crystal & space group & system & functional & remark & result \\
\hline
lithium aluminum telluride (LiAlTe$_2$) & I-42d & Sb dopant on a Te site (Sb$_{Te}$) & an ML model of the study of a defect (r²SCAN+rVV10, against HSE06's band edges) & further charges may be stable & mid-gap defect formation energy in the most favourable chemical-potential limit 1.0 eV \\
CaH$_2$O$_7$P$_2$ & C2/c & N dopant on an O site (N$_{O}$), under the most favorable growth conditions for the defect & ML-r²SCAN with HSE06 band edges & further charges may be stable & E$_{form}$ (E$_F$ at midgap) 2.4 eV \\
Au$_2$S$_3$Si & Cmce & Zn dopant on an Au site (Zn$_{Au}$), under the most favorable growth conditions for the defect & ML-r²SCAN with HSE06 band edges & further charges may be stable & E$_{form}$ (E$_F$ at midgap) 1.5 eV \\
barium zirconium oxide (Ba$_4$Zr$_3$O$_{10}$) & I4/mmm & native Ba interstitial (Ba$_{i}$), under the most favorable growth conditions for the defect & ML-r²SCAN with HSE06 band edges & further charges may be stable & E$_{form}$ (E$_F$ at midgap) 1.7 eV \\
zinc zirconium niobium oxide (ZnZrNb$_2$O$_8$) & P2/c & Zn vacancy (V$_{Zn}$), under the most favorable growth conditions for the defect & ML-r²SCAN with HSE06 band edges & further charges may be stable & E$_{form}$ (E$_F$ at midgap) 1.6 eV \\
copper zinc aluminum sulfide (CuZn$_2$AlS$_4$) & I-42m & Ni dopant on a Zn site (Ni$_{Zn}$), under the most favorable growth conditions for the defect & ML-r²SCAN with HSE06 band edges & further charges may be stable & E$_{form}$ (E$_F$ at midgap) 0.2 eV \\
BaGeS$_4$Si & P2$_1$/m & Pm dopant on a Ge site (Pm$_{Ge}$), under the most favorable growth conditions for the defect & ML-r²SCAN+rVV10 with HSE06 band edges & further charges may be stable & E$_{form}$ (E$_F$ at midgap) 1.4 eV \\
calcium bismuth oxide (CaBi$_2$O$_4$) & C2/m & N dopant on an O site (N$_{O}$), under the most favorable growth conditions for the defect & ML-r²SCAN with HSE06 band edges & further charges may be stable & E$_{form}$ (E$_F$ at midgap) 3.1 eV \\
potassium manganese sulfide (KMnS) & Pnma & K antisite on the Mn site (K$_{Mn}$), under the most favorable growth conditions for the defect & ML-r²SCAN+rVV10 with HSE06 band edges & further charges may be stable & E$_{form}$ (E$_F$ at midgap) 1.3 eV \\
indium sulfide (InS) & Pnnm & F dopant on a S site (F$_{S}$), under the most favorable growth conditions for the defect & ML-r²SCAN with HSE06 band edges & further charges may be stable & E$_{form}$ (E$_F$ at midgap) 0.5 eV \\
Al$_2$O$_5$Si & P-1 & Cl dopant on an O site (Cl$_{O}$), under the most favorable growth conditions for the defect & ML-r²SCAN with HSE06 band edges & further charges may be stable & E$_{form}$ (E$_F$ at midgap) 2.8 eV \\
indium aluminum antimonide (In$_7$AlSb$_8$) & F-43m & Cr dopant on an In site (Cr$_{In}$) & an ML model of the study of a defect (r²SCAN+rVV10, against HSE06's band edges) & further charges may be stable & mid-gap defect formation energy in the most favourable chemical-potential limit 1.5 eV \\
CdS2 & Pa-3 & interstitial H, in the growth that favours it most & ML-r²SCAN with HSE06 band edges & further charges may be stable & E$_{form}$ (E$_F$ at midgap) 1.0 eV \\
SrZn2As2 & P-3m1 & interstitial As, in the growth that favours it most & ML-r²SCAN with HSE06 band edges & further charges may be stable & E$_{form}$ (E$_F$ at midgap) 2.9 eV \\
BNa$_3$O$_3$ & Cmcm & Be dopant on a B site (Be$_{B}$), under the most favorable growth conditions for the defect & ML-r²SCAN with HSE06 band edges & further charges may be stable & E$_{form}$ (E$_F$ at midgap) 0.1 eV \\
cadmium beryllium telluride (CdBe$_4$Te$_5$) & I-4m2 & As dopant on a Te site (As$_{Te}$) & an ML model of the study of a defect (r²SCAN+rVV10, against HSE06's band edges) & further charges may be stable & mid-gap defect formation energy in the most favourable chemical-potential limit -0.2 eV \\
barium palladium sulfide (BaPdS$_2$) & Cmcm & P dopant on a S site (P$_{S}$), under the most favorable growth conditions for the defect & ML-r²SCAN+rVV10 with HSE06 band edges & further charges may be stable & E$_{form}$ (E$_F$ at midgap) 2.2 eV \\
MgAs4 & P41212 & S on As's site, in the growth that favours it most & ML-r²SCAN with HSE06 band edges & further charges may be stable & E$_{form}$ (E$_F$ at midgap) 1.7 eV \\
C$_2$CaO$_6$Sr & Pmc2$_1$ & Cl dopant on an O site (Cl$_{O}$), under the most favorable growth conditions for the defect & ML-r²SCAN with HSE06 band edges & further charges may be stable & E$_{form}$ (E$_F$ at midgap) 3.2 eV \\
tin titanium oxide (Sn$_3$TiO$_8$) & Immm & native Ti interstitial (Ti$_{i}$), under the most favorable growth conditions for the defect & ML-r²SCAN with HSE06 band edges & further charges may be stable & E$_{form}$ (E$_F$ at midgap) 0.2 eV \\
AgBSe2 & I-42d & Ge on B's site & an ML model of the study of a defect (r²SCAN, against HSE06's band edges) & further charges may be stable & mid-gap defect formation energy in the most favourable chemical-potential limit 1.3 eV \\
strontium sulfide (Sr$_4$S$_3$) & I-43m & Se dopant on a S site (Se$_{S}$), under the most favorable growth conditions for the defect & ML-r²SCAN with HSE06 band edges & further charges may be stable & E$_{form}$ (E$_F$ at midgap) 0.1 eV \\
YF3 & Pnma & interstitial H, in the growth that favours it most & ML-r²SCAN with HSE06 band edges & further charges may be stable & E$_{form}$ (E$_F$ at midgap) 1.8 eV \\
HgF2 & Pa-3 & interstitial H & an ML model of the study of a defect (r²SCAN+rVV10, against HSE06's band edges) & further charges may be stable & mid-gap defect formation energy in the most favourable chemical-potential limit -0.2 eV \\
AsPRu & Pmn2$_1$ & S dopant on a P site (S$_{P}$), under the most favorable growth conditions for the defect & ML-r²SCAN with HSE06 band edges & further charges may be stable & E$_{form}$ (E$_F$ at midgap) 0.3 eV \\
BaAl2P2 & P21/c & interstitial Ag, in the growth that favours it most & ML-r²SCAN+rVV10 with HSE06 band edges & further charges may be stable & E$_{form}$ (E$_F$ at midgap) 1.0 eV \\
CuAlGeS4 & I-4 & Al on Ge's site, in the growth that favours it most & ML-r²SCAN with HSE06 band edges & further charges may be stable & E$_{form}$ (E$_F$ at midgap) 0.0 eV \\
BaN$_{10}$Si$_7$ & Pc & N vacancy (V$_{N}$), under the most favorable growth conditions for the defect & ML-r²SCAN with HSE06 band edges & further charges may be stable & E$_{form}$ (E$_F$ at midgap) 2.2 eV \\
zinc ruthenium oxide (ZnRu$_2$O$_5$) & P-1 & O vacancy (V$_{O}$), under the most favorable growth conditions for the defect & ML-r²SCAN with HSE06 band edges & further charges may be stable & E$_{form}$ (E$_F$ at midgap) 1.6 eV \\
YNbO4 & Pnna & interstitial H & an ML model of the study of a defect (r²SCAN, against HSE06's band edges) & further charges may be stable & mid-gap defect formation energy in the most favourable chemical-potential limit 0.4 eV \\
CSi & P3m1 & vanadium dopant on a Si site, under the most favorable growth conditions for the defect & ML-r²SCAN with HSE06 band edges & further charges may be stable & E$_{form}$ (E$_F$ at midgap) 2.6 eV \\
Ba2YInTe5 & Pnnm & Pd on In's site, in the growth that favours it most & ML-r²SCAN+rVV10 with HSE06 band edges & further charges may be stable & E$_{form}$ (E$_F$ at midgap) 1.2 eV \\